These calculated values have been blurred a little, so none is exact

| Compound | Space group | System | Theory | Remark | Result |
|---|---|---|---|---|---|
| α-aluminium oxide | R3̄c | carbon-for-oxygen substitution (CO) | approximate HSE | C_O(+4) may not be converged | E(+3/+4) - E_VBM 1.48 eV |
| monoclinic HfO2 | P21/c | Lu on Hf's site next to Sc on Hf's site | approximate HSE | the host may rearrange around Lu_Hf–Sc_Hf(+2); the host may rearrange around Lu_Hf–Sc_Hf(+1) | E(+1/+2) - E_VBM 0.3 eV |